{"compound": "TiRh₃/Cd₂SeTe(001) contact", "method": "ML-r2SCAN meta-GGA", "interface energy per unit area [J/m^2]": 0.65}
{"compound": "(100) SrBi₂B₂Rh₂O₁₀ surface", "space_group": "No. 1", "method": "ML-r2SCAN meta-GGA", "IP [eV]": 4.80}